Surrogate-model predictions

monoclinic HfO2, complex of Sr in place of one Hf atom and a Ni_i interstitial by ML-HSE06 (remark: shallow levels aren't counted) -> +1/0 thermodynamic level (from VBM) 1.46 eV
rock-salt MgO, Hf substituting for Mg beside a F atom occupying an O site by surrogate HSE06 -> binding energy (positive if they attract) (Fermi level at mid-gap) -1.14 eV
Ge-I, Co on the Ge sublattice and one Al atom in place of a host Ge atom on neighbouring sites by ML-estimated HSE06 (remark: shallow levels aren't counted) -> E(0/-1) − E_VBM 0.12 eV
fcc Ag, Mg_Ag–V_Ag pair by surrogate r2SCAN -> energy barrier for diffusion (excluding formation) 0.59 eV
silicon, O occupying one Si site paired with Cu at an interstitial site at nearest-neighbour distance by surrogate HSE06 -> complex binding energy with E_F at the conduction band's bottom 1.69 eV
β-Ga2O3, first-neighbour pair formed by the Br_O substitutional defect and a single Ag atom replacing Ga by surrogate HSE06 -> energy gain upon Ag_Ga(+1) + Br_O(+1) → Ag_Ga–Br_O(+2) 0.43 eV
zinc-blende SiGe (F-43m), H_i defect immediately neighbouring substitutional Co on the Ge site, an ordered alloy by ML-estimated HSE06 -> binding energy for E_F pinned at mid-gap 0.91 eV
wurtzite GaN, In_Ga substitution next to Ta replacing a Ga atom by ML-estimated HSE06 -> equilibrium binding energy at mid-gap 0.07 eV
WS2, interstitial Sn, q = 0, bulk 2H by ML-predicted HSE06 -> migration barrier 1.29 eV
3C-SiC, Ag on Si's site next to Cl on C's site by estimated HSE06 -> binding energy associated with Ag_Si(-2) + Cl_C(+1) → Ag_Si–Cl_C(-1) 3.7 eV
tetragonal SrTiO3, K_i defect as a nearest neighbour of one C atom in place of a host Sr atom by ML-predicted HSE06 -> defect-pair binding energy for C_Sr(+2) + K_i(+1) → C_Sr–K_i(+3) 0.57 eV
hafnon, HfSiO4, first-neighbour pair formed by a single Si atom replacing Hf and S substituting for O by surrogate HSE06 -> binding energy (positive if they attract) (S_O(0) + Si_Hf(0) → S_O–Si_Hf(0)) 1.61 eV
zinc-blende GaSb, nearest-neighbour pair of a single Na interstitial and K substituting for Ga by ML-estimated HSE06 -> energy lowering upon pairing, K_Ga(-2) + Na_i(+1) → K_Ga–Na_i(-1) 0.66 eV
2H-MoS2 (P63/mmc), vacancy of Mo next to interstitial Fe by ML-HSE06 (remark: shallow levels aren't counted) -> energy of the 0/-1 transition above the valence band top 0.53 eV
zinc-blende GaP (F-43m), substitutional chlorine on the phosphorus sublattice next to interstitial carbon by surrogate HSE06 (remark: shallow levels aren't counted) -> transition level above valence band (0/-1) 2.13 eV
ZrSiO4 (I41/amd), interstitial arsenic diffusion, zircon-type, charge +5 by estimated r2SCAN -> migration barrier 1.5 eV
α-quartz SiO2, O interstitial beside N at an O site by ML-estimated HSE06 (remark: shallow levels aren't counted) -> thermodynamic -1/-3 level above the valence band 6.1 eV
hexagonal La2O3, Fe_La substitution paired with a carbon interstitial by estimated HSE06 (remark: shallow levels aren't counted) -> ε(-3/-4) above the valence band maximum 5.14 eV
α-Al2O3, K at an Al site paired with an extra, interstitial Co atom by ML-predicted HSE06 -> E_B (neutral) 8.9 eV
bulk hexagonal BN, Be in place of one B atom paired with a Ni atom at an interstitial site by ML-estimated HSE06 -> binding energy (attraction positive) for Be_B(-1) + Ni_i(+1) → Be_B–Ni_i(0) 1.8 eV
wurtzite ZnO, Si replacing a Zn atom paired with an extra, interstitial Co atom by estimated HSE06 -> binding energy (positive if they attract) (Si_Zn(+2) + Co_i(+1) → Si_Zn–Co_i(+3)) -1.23 eV
zinc-blende GaAs, Ta_Ga substitutional defect paired with one Ni atom in place of a host Ga atom at nearest-neighbour distance by ML-predicted HSE06 -> binding energy of the pair in charge state +1 0.48 eV
rutile SnO2, Ba on Sn's site next to Zn on Sn's site by surrogate HSE06 (remark: shallow levels aren't counted) -> transition level above valence band (-1/-2) 1.58 eV
bixbyite In2O3, hafnium on the indium site paired with a Te_O substitution by ML-HSE06 -> binding energy with the Fermi level at the conduction band's bottom 0 eV